Calculated results with some random noise added

approximate hybrid DFT (HSE06) run on zinc-blende GaAs in F-43m, C on As's site next to a vacancy of As (remark: v_As can rearrange into a lower defect) finished: pair binding energy for (C_As–V_As)²⁺ from C_As⁻ + V_As³⁺ (> 0 is attractive) = 1.26 eV
approximate hybrid DFT (HSE06) run on 2H-moly disulfide in P6_3/mmc, fluorine–vacancy defect pair (F_S–V_S) finished: pair binding energy for neutral defects (> 0 is attractive) = 0.39 eV
approximate hybrid DFT (HSE06) run on polar orthorhombic hafnium(IV) oxide in Pca2_1, aluminum–aluminum defect pair (Al_Hf–Al_Hf) (remark: the host may rearrange around Al_Hf–Al_Hf(0)) finished: pair binding energy for (Al_Hf–Al_Hf)⁰ from Al_Hf⁰ + Al_Hf⁰ (> 0 is attractive) = 1.65 eV
approximate hybrid DFT (HSE06) run on α-aluminum(III) oxide in R-3c, carbon–yttrium defect pair (C_O–Y_Al) (remark: C_O–Y_Al(+4) may not be converged; the host may rearrange around C_O–Y_Al(+4); C_O(+4) may not be converged) finished: pair binding energy for (C_O–Y_Al)⁴⁺ from C_O⁴⁺ + Y_Al⁰ (> 0 is attractive) = 1.55 eV
approximate hybrid DFT (HSE06) run on zincblende Si0.5Ge0.5, hydrogen–hydrogen defect pair (H_i–H_i), long-range-ordered alloy finished: pair binding energy for (H_i–H_i)⁰ from H_i⁻ + H_i⁺ (> 0 is attractive) = 1.95 eV
approximate hybrid DFT (HSE06) run on HfSiO4 in I41/amd, B on Si's site next to La on Hf's site finished: pair binding energy for neutral defects (> 0 is attractive) = 1.77 eV
approximate hybrid DFT (HSE06) run on β-trisilicon tetranitride in P6_3/m, magnesium–titanium defect pair (Mg_Si–Ti_Si) (remark: the host may rearrange around Mg_Si–Ti_Si(+1)) finished: (+/0) thermodynamic transition level above the valence band edge = 0.17 eV
approximate hybrid DFT (HSE06) run on wurtzite zinc monoxide, silicon–vacancy defect pair (Si_Zn–V_O) (remark: Si_Zn–v_O(+4) may not be converged) finished: pair binding energy for E_F at the VBM (> 0 is attractive) = -1.33 eV
approximate hybrid DFT (HSE06) run on wurtzite gallium mononitride, cadmium–phosphorus defect pair (Cd_Ga–P_N) (remark: Cd_Ga–P_N can rearrange into a lower defect) finished: pair binding energy for neutral defects (> 0 is attractive) = 0.42 eV
approximate hybrid DFT (HSE06) run on baddeleyite (zirconium(IV) oxide), magnesium–nitrogen defect pair (Mg_Zr–N_O) finished: pair binding energy for neutral defects (> 0 is attractive) = 2.61 eV
approximate hybrid DFT (HSE06) run on diamond cubic elemental silicon, zinc–zinc defect pair (Zn_Si–Zn_Si) finished: (+/0) thermodynamic transition level above the valence band edge = 0 eV
approximate hybrid DFT (HSE06) run on low quartz (silicon(IV) oxide), arsenic–magnesium defect pair (As_Si–Mg_Si) (remark: the host may rearrange around As_Si–Mg_Si(+2); the host may rearrange around As_Si–Mg_Si(+1)) finished: (2+/+) thermodynamic transition level above the valence band edge = 0.79 eV
approximate hybrid DFT (HSE06) run on monoclinic ordered Hf0.5Zr0.5O2 in Pc, titanium–hydrogen defect pair (Ti_Hf–H_i), long-range-ordered alloy finished: pair binding energy for (Ti_Hf–H_i)⁺ from Ti_Hf⁰ + H_i⁺ (> 0 is attractive) = 0.39 eV
approximate hybrid DFT (HSE06) run on h-boron nitride in P6_3/mmc, substitutional oxygen on the nitrogen site finished: (+/0) thermodynamic transition level above the valence band edge = 5.22 eV
approximate hybrid DFT (HSE06) run on anatase titanium(IV) oxide in I4_1/amd, nitrogen–hydrogen defect pair (N_O–H_i) (remark: N_O–H_i(+6) may not be converged) finished: (6+/0) thermodynamic transition level above the valence band edge = 1.82 eV
approximate hybrid DFT (HSE06) run on fluorite calcium difluoride, sodium–yttrium defect pair (Na_Ca–Y_Ca) finished: pair binding energy for neutral defects (> 0 is attractive) = 8.1 eV